Estimates from a network trained on simulations for known or invented materials:

According to ML-r²SCAN, tetragonal Ba$_2$Rh$_4$CuAs$_3$ (P$\bar{4}$m2, no. 115) has an imaginary part of the dielectric constant at a wavelength of 633 nm of 16.